Machine-learning estimates (not first-principles results)

[ML-r2SCAN+rVV10 with HSE06 band edges] InAgTeS (Cc), V_In (remark: further charges may be stable): (0/−) charge transition level above the VBM = 0.41 eV
[ML-r2SCAN+rVV10] tetragonal K2PtCl4(100)/orthorhombic IrSi(010) (remark: this method failed a lab check): work of separation = 0.23 J m-2
[ML-HSE06 + spin-orbit coupling] Sn3SrSe4 (Pm): average electron effective mass = 0.241 mₑ
[ML-DFT (r2SCAN)] In5Au2Sr4 (P2/m): estimated energy band gap = 0.00 eV
[ML-r2SCAN with HSE06's shift] amorphous In0.79Mg0.19W0.02Ox (remark: a learned potential made the glass; this method failed a lab check): estimated optical band gap (Tauc) = 2.36 eV
[ML-DFT (r2SCAN)] Ca2In3Ga (Pmm2): modulus of rigidity = 27.3 GPa
[ML-r2SCAN+rVV10] amorphous silicon aluminum oxynitride (Si0.74Al0.26O0.609N0.841) (remark: a learned potential made the glass): formation energy per atom = -1.84 eV/atom
[ML-DFT (r2SCAN)] amorphous Ti0.49Mo0.35Si0.13Te0.03 (remark: a learned potential made the glass; the modulus is about 15% above a fully relaxed glass's): Young's modulus E = 131 GPa
[ML-hybrid DFT (HSE06)] CdSrOSe (Cmcm): estimated energy band gap = 2.21 eV
[ML-hybrid DFT (HSE06)] Ba4Ca4Ag8SbP7 (Pmmn): ε∞ = 10.8
[ML-r2SCAN+rVV10 with HSE06 band edges] monoclinic Ta2O5(110)/tetragonal Sr3Ti2O7(001) interface: VBO (Ta2O5 − Sr3Ti2O7) = -0.24 eV
[ML-r2SCAN+rVV10] P63/mmc WSe2(0001) on Pm-3m TlBr(110), fit 2 (remark: this method failed a lab check): work of separation = 0.29 J m-2
[ML-HSE06 + spin-orbit coupling] junction between In0.875Al0.125As0.8125P0.1875 and InAs grown on GaAs(001) (remark: this method failed a lab check): VBO (In0.875Al0.125As0.8125P0.1875 − InAs) = -0.20 eV
[ML-DFT (r2SCAN)] Fe8ScY3Ba3 (P-6): formation enthalpy = 0.19 eV/atom
[ML-DFT (r2SCAN)] Rb3ScGa2O6 (P21/c): average electron effective mass = 0.44 mₑ
[ML-r2SCAN+rVV10] In3GaP4 (P-43m), Ga and In on each other's sites, charge: 0: close anti-site pair energy = -0.13 eV
[ML-DFT (r2SCAN)] Sn2Ni2Sr2N (C2/m), neutral V_Sr, strontium chemical potential at its upper limit: E_form = 3.14 eV
[an ML model of a learned potential] amorphous silicon yttrium oxynitride (Si0.75Y0.25O1.099N0.517): mass density ρm = 3.32 g cm⁻³
[ML-r2SCAN+rVV10] Ba2Sb2S5 (C2/m), T = 300 K: phonon thermal conductivity of the isotopically pure crystal = 1.02 W m⁻¹ K⁻¹
[ML-DFT (r2SCAN)] SnCoIn2Sr2Sb3 (Cmmm): bare plasma frequency ωpl = 2.81 eV
[ML-HSE06 + spin-orbit coupling] junction between Ge and Si1−xGex (x = 0.5) grown on GaAs(110) (remark: this method failed a lab check): CBO (Si0.5Ge0.5 − Ge) = -0.13 eV
[ML-r2SCAN+rVV10 with HSE06 band edges] Ag(001)/KBr(001) interface: Schottky barrier height for electrons = 2.16 eV
[ML-DFT (r2SCAN)] CaB4 (Pnma): average linear thermal expansion coefficient at 300 K = 6.0 ppm/°C
[ML-r2SCAN+rVV10] AlRuO4 (P21/c), (001) surface: ionization potential = 6.66 eV